Similarly, the ML-estimated Young's modulus of CrNbTiTaZrC5 is 502 GPa.